Task: estimate the ML-DFT (r2SCAN) result for Ba3Ni2Zn4 [C2/m].
Answer: K0 36 GPa

Task: estimate the ML-r2SCAN+U result for NiGaF5 [C2].
Answer: estimated bandgap energy 4.9 eV

Q: What does ML-DFT (r2SCAN) give for iodine in molybdenum at 550 K?
A: The segregation free energy at grain boundaries (ΔF_seg) is -1.8 eV.

Q: What does ML-r2SCAN+rVV10 with HSE06 band edges give for the nickel(100)/monolayer germanium monosulfide junction (remark: this method failed a lab check)?
A: The electron barrier height is 0.9 eV.

Task: estimate the ML-r2SCAN+rVV10 result for the molybdenum dioxydifluoride (001) surface [Cmcm].
Answer: ionization potential (IP) 9.3 eV

Task: estimate the ML-r2SCAN+rVV10 result for Ti25.5La6.5Si2.4O65.6 glass (remark: a learned potential made the glass).
Answer: Young modulus 108 GPa

Task: estimate the ML-DFT (r2SCAN) result for ZrPdAs [Pnma].
Answer: estimated bandgap energy 0.0 eV

Q: What does ML-hybrid DFT (HSE06) give for Tl on F's site in BaMgAsF [P4/nmm] (remark: further charges may be stable)?
A: The acceptor level (0/−1) above Ev is 1.6 eV.

Task: estimate the ML-DFT (r2SCAN) result for potassium hexafluoropalladate(IV) [P-3m1] (remark: without LO-TO splitting).
Answer: highest optical phonon frequency at Γ 596 cm^-1

Task: estimate the ML-r2SCAN+rVV10 with HSE06 band edges result for a film of Ca3BiN(100) (Pm-3m) on tellurium(10-10) (P3_121).
Answer: VBO (Ca3BiN relative to Te) 0.4 eV

Task: estimate the ML-r2SCAN+rVV10 result for amorphous In70Sn27Ge3 oxide (remark: a learned potential made the glass).
Answer: density ρ 6.7 g cm⁻³

Task: estimate the ML-hybrid DFT (HSE06) result for LaTi6O12 [C2/m].
Answer: heat of formation -3.3 eV/atom